According to ML-r²SCAN, a NbIr contact to ZnTe (110) has an interface energy of 1.18 J/m².

At the ML-r²SCAN level, a PdSn₄ contact to ZnO (0001) shows an interface energy of 0.85 J/m².